# Predictions of a model fitted to DFT for known or invented materials

## monoclinic CaGa2O4, Li-for-Ca substitution
ML-HSE06 results
remark: further charges may be stable
acceptor level (−/0) above Ev: 1.07 eV

## KSc9Ag2S15 [C2221], neutral Ag vacancy, under silver-rich conditions
ML-r2SCAN+rVV10 results
ΔEf: 0.68 eV

## Fe2Al4O9 [P-3c1]
ML-HSE06 results
static dielectric constant: 13.5

## Mg35S52Se13 glass
ML-r2SCAN with HSE06's shift results
remark: a learned potential made the glass; this method failed a lab check
predicted band gap energy by the Tauc method: 3.03 eV

## PbCN2 [R-3m]
ML-r2SCAN+rVV10 results
shear elastic modulus: 16.3 GPa

## Li2BaCl4 [Cmmm], (1 0 0)-oriented surface
ML-r2SCAN+rVV10 results
surface energy: 0.32 J m-2

## R-3m Sb(01-15) on Fm-3m NaCl(100)
ML-r2SCAN+rVV10 with HSE06 band edges results
remark: this method failed a lab check
ΦBn: 3.32 eV

## LiSc5Hf2(AsO4)8 [I-42m], As/Hf site exchange, charge: 0
ML-r²SCAN results
swap energy ΔE_swap for two nearby atoms: 2.79 eV

## BaSnO3–LaInO3 heterointerface grown on BaZr0.5Sn0.5O3(001)
an ML model of a dielectric-dependent hybrid+SOC results
remark: this method failed a lab check
valence band lineup (first layer measured from the second layer): -0.50 eV

## ZrTaC2 [I41/amd], (103) surface
ML-r²SCAN results
surface energy: 1.88 J m-2

## PdPtSb [F-43m]
ML-r²SCAN results
unscreened plasma frequency: 7.23 eV

## Au2InSe2 [R-3m]
ML-r²SCAN results
predicted E_gap: 0.00 eV

## Fddd RuAl2(001)/I41/amd TiO2(101) junction
ML-r2SCAN+rVV10 with HSE06 band edges results
valence band lineup (film measured from the substrate): 3.54 eV

## Sr5Ta5O17 [Pnnm]
ML-r²SCAN results
unscreened plasma frequency: 1.48 eV

## Ga16As3Te66Se15 glass
ML-HSE06 results
remark: a learned potential made the glass
predicted band gap excluding tail states: 1.31 eV

## La2O3 [Ia-3], Zr-for-La substitution
ML-r2SCAN with HSE06 band edges results
remark: further charges may be stable
donor level (0/+) above Ev: 4.49 eV